Surrogate-model predictions

PdCoO2(0001) [R-3m]/Cu3PSe4(010) [Pmn21] by estimated r2SCAN+rVV10 (remark: this method failed a lab check: work of separation) -> work per unit area to separate the interface into two free surfaces 2.5 J m-2
BaMg2P2(0001) [P-3m1]/MoS2(0001) [P63/mmc] by estimated r2SCAN+rVV10 -> work per unit area to separate the interface into two free surfaces 0.49 J m-2
Pm-3m LuMg(110) on F-43m YNiSb(110) by estimated r2SCAN+rVV10 (remark: this method failed a lab check: work of separation) -> work per unit area to separate the interface into two free surfaces 2.25 J m-2
Cmc21 MoP2(010) on Fm-3m Pb(111) by estimated r2SCAN+rVV10 -> work per unit area to separate the interface into two free surfaces 1.14 J m-2
ScTe(10-10) [P63/mmc]/Pt2Si(101) [I4/mmm] by estimated r2SCAN+rVV10 -> work per unit area to separate the interface into two free surfaces 1.38 J m-2
Ni(001)/Si-terminated V3Si(111) by estimated r2SCAN+rVV10 (remark: this method has passed no lab check, and failed one on pairs that react) -> reversible work per unit area to separate the interface into two free surfaces 4.59 J m-2
TaIrTe4(001) [Pmn21]/ZrO2(111) [P21/c] by estimated r2SCAN+rVV10 (remark: this method failed a lab check: work of separation) -> work per unit area to separate the interface into two free surfaces 0.41 J m-2
Fm-3m TiC(100) on Pnma PbBr2(001) by estimated r2SCAN+rVV10 (remark: this method failed a lab check: work of separation) -> work per unit area to separate the interface into two free surfaces 0.43 J m-2
CoGe(001) [C2/m]/WO3(001) [P4/nmm] by estimated r2SCAN+rVV10 (remark: this method failed a lab check: work of separation) -> work per unit area to separate the interface into two free surfaces 1.24 J m-2
Ta(100) [Im-3m]/CdP2(100) [Pna21] by estimated r2SCAN+rVV10 (remark: this method failed a lab check: work of separation) -> work per unit area to separate the interface into two free surfaces 3.11 J m-2
Sr(10-11) [P63/mmc]/WP2(111) [Cmc21] by estimated r2SCAN+rVV10 -> work per unit area to separate the interface into two free surfaces 2.42 J m-2
Pm-3m BaSnO3(100) on P21/c Ag2SiS3(001) by estimated r2SCAN+rVV10 -> work per unit area to separate the interface into two free surfaces 0.68 J m-2
Cmcm ZrSi2(021) on I-42m Cu2CdSiTe4(110) by estimated r2SCAN+rVV10 (remark: this method failed a lab check: work of separation) -> work per unit area to separate the interface into two free surfaces 1.06 J m-2
RbAlF4(100) [P4/mbm]/SiC(111)B [F-43m] by estimated r2SCAN+rVV10 -> work per unit area to separate the interface into two free surfaces 1.07 J m-2
Ni3S2(10-11) [R32]/TiPtGe(110) [F-43m] by estimated r2SCAN+rVV10 (remark: this method failed a lab check: work of separation) -> work per unit area to separate the interface into two free surfaces 2.16 J m-2
Os(0001) [P63/mmc]/OsSi(100) [P213] by estimated r2SCAN+rVV10 (remark: this method failed a lab check: work of separation) -> work per unit area to separate the interface into two free surfaces 5.08 J m-2
Pm-3m AuZn(100) on Aem2 Bi2TeO5(100) by estimated r2SCAN+rVV10 (remark: this method failed a lab check: work of separation) -> work per unit area to separate the interface into two free surfaces 0.8 J m-2
Mo3B2(100) [P4/mbm]/RbF(100) [Fm-3m] by estimated r2SCAN+rVV10 (remark: this method failed a lab check: work of separation) -> work per unit area to separate the interface into two free surfaces 0.98 J m-2
ZrNi3(10-10) [P63/mmc]/CrO2(101) [P42/mnm] by estimated r2SCAN+rVV10 -> work per unit area to separate the interface into two free surfaces 3.5 J m-2
VH2(111) [Fm-3m]/Zr5Si3(0001) [P63/mcm] by estimated r2SCAN+rVV10 -> work per unit area to separate the interface into two free surfaces 2.72 J m-2
CuInS2(110) [I-42d]/LaScO3(100) [Pnma] by estimated r2SCAN+rVV10 -> work per unit area to separate the interface into two free surfaces 1.13 J m-2
Pmmn Cu3Ge(100) on P63/mmc Pt2B(0001) by estimated r2SCAN+rVV10 -> work per unit area to separate the interface into two free surfaces 3.32 J m-2
Ca(100) [Fm-3m]/TiO(20-1) [C2/m] by estimated r2SCAN+rVV10 -> work per unit area to separate the interface into two free surfaces 1.57 J m-2
SnO(001) [P4/nmm]/BaMoO4(001) [I41/a] by estimated r2SCAN+rVV10 -> work per unit area to separate the interface into two free surfaces 0.41 J m-2
Y2BiO2(103) [I4/mmm]/CuI(110) [F-43m] by estimated r2SCAN+rVV10 (remark: this method failed a lab check: work of separation) -> work per unit area to separate the interface into two free surfaces 0.64 J m-2
Li(110) [Im-3m]/ZrIr3(111) [Pm-3m] by estimated r2SCAN+rVV10 -> work per unit area to separate the interface into two free surfaces 2.71 J m-2
P21/c Co2Al9(101) on R-3m RbDyO2(0001) by estimated r2SCAN+rVV10 (remark: this method failed a lab check: work of separation) -> work per unit area to separate the interface into two free surfaces 0.39 J m-2
Cmcm TaB(001) on Fd-3m TiW(110) [bcc (110)] by estimated r2SCAN+rVV10 -> work per unit area to separate the interface into two free surfaces 5.36 J m-2
Fm-3m AgCl(110) on Cc Cu2GeSe3(010) by estimated r2SCAN+rVV10 -> work per unit area to separate the interface into two free surfaces 0.78 J m-2
Pnnm FeAs2(101) on I-4 Cu2ZnGeTe4(001) by estimated r2SCAN+rVV10 -> work per unit area to separate the interface into two free surfaces 1.32 J m-2
BaTiF6(10-10) [R-3m]/Sc4C3(100) [I-43d] by estimated r2SCAN+rVV10 -> work per unit area to separate the interface into two free surfaces 1.55 J m-2
ScPt3(110) [Pm-3m]/NbN(10-10) [P-6m2] by estimated r2SCAN+rVV10 -> work per unit area to separate the interface into two free surfaces 2.82 J m-2